{"compound": "Ag6O2Fe", "space_group": "C2/m", "method": "ML-r²SCAN", "formation energy with spin-orbit coupling [eV/atom]": -0.27}
{"compound": "tetragonal magnesium cadmium telluride (MgCdTe₂)", "space_group": "I4̄2d", "method": "ML-r2SCAN+rVV10", "vibrational free energy (50 K) [meV/atom]": 22.7}
{"compound": "tetragonal Ba₂Ga₂Ag₃Pd₄Rh₆", "space_group": "I4mm", "method": "ML-r²SCAN", "interband ε2 (1.25 eV)": 32.9}
{"compound": "rhombohedral cesium strontium iridium oxide (CsSr₃IrO₆)", "space_group": "R3̄c", "method": "ML-r²SCAN", "predicted gap slope with log volume [eV]": 0.65}